## amorphous SiAlBO$_{x}$N$_{y}$ (Si:Al:B = 68:17:15, O:N = 40:60)
ML-r2SCAN results
remark: a learned potential made the glass
static dielectric constant: 6.98

## amorphous Zn$_{0.82}$W$_{0.11}$Ge$_{0.07}$O$_{1.29}$
ML-r2SCAN results
remark: a learned potential made the glass
static dielectric constant: 13.5

## amorphous Ta74O26 oxide
ML-r2SCAN results
remark: a learned potential made the glass
static dielectric constant: 19.1

## amorphous Zr$_{0.51}$Si$_{0.39}$Y$_{0.1}$O$_{1.95}$
ML-r2SCAN results
remark: a learned potential made the glass
static dielectric constant: 13.4